Machine-learning estimates, not calculations

{"compound": "P3121 Te(10-10) on Fm-3m RbF(100)", "method": "ML-estimated r2SCAN+rVV10", "work of separation W_sep [J/m^2]": 0.2}
{"compound": "Fm-3m Pt(110) on Fm-3m Au(110)", "method": "ML-estimated r2SCAN+rVV10", "work of separation W_sep [J/m^2]": 3.86}
{"compound": "Y₂C (0001) [R-3m]/ZnSnP₂ (101) [I-42d] interface", "method": "ML-estimated r2SCAN+rVV10", "remark": "this method failed a lab check: work of separation", "work of separation W_sep [J/m^2]": 2.29}
{"compound": "Mg₄Nb₂O₉ (0001) [P-3c1]/Ba₅Nb₄O₁₅ (0001) [P-3m1] interface", "method": "ML-estimated r2SCAN+rVV10", "work of separation W_sep [J/m^2]": 1.53}
{"compound": "Im-3m Ta(100) on Cmcm TiSi2(021)", "method": "ML-estimated r2SCAN+rVV10", "work of separation W_sep [J/m^2]": 4.28}
{"compound": "Pnma SrHfO3(001) on Pnma CaSnO3(100)", "method": "ML-estimated r2SCAN+rVV10", "work of separation W_sep [J/m^2]": 3.36}
{"compound": "Cr (100) [Im-3m]/Ba₂In₂O₅ (100) [Ima2] interface", "method": "ML-estimated r2SCAN+rVV10", "remark": "this method failed a lab check: work of separation", "work of separation W_sep [J/m^2]": 3.52}
{"compound": "TmAu (110) [Pm-3m]/PbI₂ (0001) [P6₃mc] interface", "method": "ML-estimated r2SCAN+rVV10", "remark": "this method failed a lab check: work of separation", "work of separation W_sep [J/m^2]": 0.73}
{"compound": "ScRh₃ (111) [Pm-3m]/Os (0001) [P6₃/mmc] interface", "method": "ML-estimated r2SCAN+rVV10", "work of separation W_sep [J/m^2]": 5.68}
{"compound": "Ni₃Se₂ (11-20) [R32]/ZrTe (10-11) [P-6m2] interface", "method": "ML-estimated r2SCAN+rVV10", "work of separation W_sep [J/m^2]": 2.95}
{"compound": "ScAs (100) [Fm-3m]/ThOSe (001) [P4/nmm] interface", "method": "ML-estimated r2SCAN+rVV10", "remark": "this method failed a lab check: work of separation", "work of separation W_sep [J/m^2]": 1.11}
{"compound": "P-3m1 Ta2C(0001) on Fddd TiGe2(111)", "method": "ML-estimated r2SCAN+rVV10", "work of separation W_sep [J/m^2]": 3.81}
{"compound": "Pt₃Ge₂ (001) [Pnma]/BaO (100) [Fm-3m] interface", "method": "ML-estimated r2SCAN+rVV10", "remark": "this method failed a lab check: work of separation", "work of separation W_sep [J/m^2]": 1.14}
{"compound": "TiGa₃ (001) [I4/mmm]/SrS (100) [Fm-3m] interface", "method": "ML-estimated r2SCAN+rVV10", "remark": "this method failed a lab check: work of separation", "work of separation W_sep [J/m^2]": 0.78}
{"compound": "Pnma ThS2(100) on Cmcm InPO4(010)", "method": "ML-estimated r2SCAN+rVV10", "work of separation W_sep [J/m^2]": 0.97}
{"compound": "Cu₃Sn (001) [Pmmn]/MgAl₂Se₄ (0001) [R-3m] interface", "method": "ML-estimated r2SCAN+rVV10", "remark": "this method failed a lab check: work of separation", "work of separation W_sep [J/m^2]": 0.27}